1L-BiOBr/PdBi2 by ML-r2SCAN+rVV10 => unrelaxed W_sep 0.28 J/m²
1L-PtTe2/PtTe by ML-r2SCAN+rVV10 => unrelaxed W_sep 0.45 J/m²
1L-InSe/In(101) by ML-r2SCAN+rVV10 => unrelaxed W_sep 0.35 J/m²
1L-BiOCl/Ti3C2Cl2 by ML-r2SCAN+rVV10 => unrelaxed W_sep 0.21 J/m²
1L-BiOCl/Hf(0001) by ML-r2SCAN+rVV10 => unrelaxed W_sep 3.92 J/m²
1L-MoSi2N4/TaC(100) by ML-r2SCAN+rVV10 => unrelaxed W_sep 0.48 J/m²
monolayer GeSe on Ag(111) by ML-r2SCAN+rVV10 => unrelaxed W_sep 0.88 J/m²
1L-HfS2/VN(100) by ML-r2SCAN+rVV10 => unrelaxed W_sep 0.75 J/m²
1L-ZrSe3/Ag(100) by ML-r2SCAN+rVV10 => unrelaxed W_sep 1.18 J/m²
1L-arsenene/Cd(10-10) by ML-r2SCAN+rVV10 => unrelaxed W_sep 0.39 J/m²
1L-HfS2/Ir(110) by ML-r2SCAN+rVV10 => unrelaxed W_sep 2.07 J/m²
1L-PdSe2/CoSi2(111) by ML-r2SCAN+rVV10 => unrelaxed W_sep 2.07 J/m²